Approximate values: calculated results with some random noise added.

According to approximate r2SCAN+rVV10, the work of separation per unit area for P6322 Ni3N(0001) on P42/mnm CoGa3(111) equals 3.45 J/m2.
The short answer is that the approximate r2SCAN association energy (isolated defects minus complex) for (C(O)–Si(Ga))^{0} formed from C(O)^{-} + Si(Ga)^{+} for the C-Si pair (CO–SiGa) in monoclinic Ga2O3 is about 0.3 eV.
The predicted association energy (isolated defects minus complex) for neutral defects for the Se-Si pair (SeAs–SiAs) in GaAs, using approximate HSE06, is about 1.50 eV.
This section concerns Ga for Si in plane 2 (site 3, with 4 Si as neighbours) at a contact of amorphous Ni0.50Si0.50 on Si, sample 4, whose segregation energy relative to the bulk in approximate HSE06 + SOC is -0.2 eV.
In this work, the barrier height for holes going from Al0.875Ga0.125Sb to InAs0.75P0.25 for the AlGaSb (87.5% Al)/InAsP (25% P) heterojunction (substrate: GaSb(001)) at the approximate HSE06 + SOC level is 0.30 eV.
The (2-/3-) defect level below the bottom of the conduction band obtained with approximate HSE06 for the vacancy-H pair (Va(O)–H(i)) in monoclinic HfO2 (remark: at or just beyond a band edge in HSE06) is about -0.48 eV.
The association energy (isolated defects minus complex) for p-type limit, E_F = E_v that approximate HSE06 assigns to the Ga-H pair (Ga(Ge)–H(i)) in rutile GeO2 is 0.7 eV.
